Approximate values from a learned model for materials that may not exist (not first-principles results)

ML-r2SCAN run on Ga2Rh3Ti2YZn (R-3m, rhombohedral) finished: absorptive part of the interband relative permittivity at 0.75 eV = 37.7
ML-r2SCAN run on Co2CuY3 (P-3m1, trigonal) finished: absorptive part of the interband relative permittivity at 0.75 eV = 27.4